These calculated values have been blurred a little, so none is exact.

Here the E_bind for neutral pair from neutral constituents (energy cost of separating the pair) for the lithium-boron pair (Li_Al–B_Al) in wurtzite aluminum nitride (P6_3mc) is given by approximate HSE06 as about 0.76 eV.
The approximate HSE06 E_bind for p-type limit, EF = Ev (energy cost of separating the pair) for Cl on C's site next to interstitial N in 4H-SiC (P63mc) (remark: Cl_C–N_i(+2) is lower with its parts further apart; N_i can rearrange into a lower defect) is -1.77 eV.
As for interstitial vanadium diffusion in alumina (Al2O3) (C2/m, θ-phase, q=+3, unpaired electrons: 2), the upper-bound estimate of the (1 0 0) in-plane migration energy barrier with approximate r²SCAN comes out at about 1.70 eV.
In the approximate r²SCAN+rVV10 with HSE06 band edges description of zirconium nitride bromide/PtSSe bilayer, the CBO (ZrNBr relative to PtSSe) is about -0.1 eV.
The upper bound on the 3D migration barrier for interstitial manganese (Mn_i) diffusion in disilicon dinitride oxide (Si2N2O) (Cmc2_1, orthorhombic, q=0, unpaired electrons: 3) (remark: In HSE06 the form with 5 unpaired electrons is 0.12 eV lower, and its own barrier is 0.47 eV), according to approximate r²SCAN, is 3.0 eV.
Checked the approximate r²SCAN barrier to migration along the (0 0 1) plane for interstitial cobalt (Co_i) diffusion in lanthanum oxide (La2O3) (P-3m1, hexagonal, q=0, unpaired electrons: 1) and got about 0.91 eV.
Using approximate r²SCAN (Ansatz, on VASP's structure), we find that the segregation energy E_seg from the bulk for Ga_Si at the a-Ti0.50(Si,Ge)0.50/Si0.5Ge0.5 contact (sample 3, plane 2, site 2, neighbours: 2 Ge, 2 Si) is -0.62 eV.
In this work, the E_bind for Ga_Si^- + v_Si^3- → (Ga_Si–v_Si)^4- (energy cost of separating the pair) for Ga on Si's site next to a vacancy of Si in 4H-SiC (P63mc) (remark: Ga_Si–v_Si(-4) may not be converged; Ga_Si–v_Si can rearrange into a lower defect; v_Si can rearrange into a lower defect) at the approximate HSE06 level is -0.9 eV.
With exchange and correlation described by approximate r²SCAN, the E_bind for B_Al^0 + Ge_Al^- → (B_Al–Ge_Al)^- (energy cost of separating the pair) for B on Al's site next to Ge on Al's site in wurtzite AlN (P63mc) is about 1.0 eV.
Approximate HSE06 | Ag migration by the interstitial mechanism in ZrO2 (P21/c, monoclinic, charge +2, unpaired electrons: 1) | 3D migration barrier | 2.97 eV
Evaluating the ΔΦBn for Sb_Si at the a-Ni0.50(Si,Ge)0.50/Si0.5Ge0.5 contact (sample 4, plane 5, site 2, neighbours: 3 Ge, 1 Si) with approximate HSE06+SOC gives -1.05 eV.
The ε(2+/+) − Ev that approximate PBE0 assigns to the vacancy-chlorine pair (v_O–Cl_O) in alpha-alumina (R-3c) is 4.0 eV.
